Estimated by a model fitted to DFT

According to estimated r²SCAN+rVV10, SrS(100) with a Ni<sub>3</sub>Sn<sub>4</sub>(001) overlayer (remark: this method failed a lab check: work of separation) has an ideal work of separation (W<sub>sep</sub>) of 0.68 J m⁻².
At the estimated r²SCAN+rVV10 level, I4/mmm Ca2ZnN2(001) on Pnna GeAsSe(001) shows an ideal work of separation (W<sub>sep</sub>) of 0.53 J m⁻².
At the estimated r²SCAN+rVV10 level, YPt<sub>3</sub>(100) with a PdHg(110) overlayer shows an ideal work of separation (W<sub>sep</sub>) of 2.86 J m⁻².
At the estimated r²SCAN+rVV10 level, La<sub>2</sub>O<sub>2</sub>S(01-11) with a ScRh<sub>3</sub>(100) overlayer (remark: this method failed a lab check: work of separation) shows an ideal work of separation (W<sub>sep</sub>) of 1.71 J m⁻².
At the estimated r²SCAN+rVV10 level, cubic CuI(110) with a ScNi<sub>2</sub>(110) overlayer (remark: this method failed a lab check: work of separation) shows an ideal work of separation (W<sub>sep</sub>) of 1.84 J m⁻².
According to estimated r²SCAN+rVV10, AgScO<sub>2</sub>(01-12) with a SrTl(100) overlayer (remark: this method failed a lab check: work of separation) has an ideal work of separation (W<sub>sep</sub>) of 1.48 J m⁻².
According to estimated r²SCAN+rVV10, P4/mbm RbAlF4(100) on R-3m RbDyS2(10-11) has an ideal work of separation (W<sub>sep</sub>) of 0.53 J m⁻².
According to estimated r²SCAN+rVV10, Ta<sub>2</sub>C(01-11) with a CuAl<sub>2</sub>(101) overlayer has an ideal work of separation (W<sub>sep</sub>) of 3.09 J m⁻².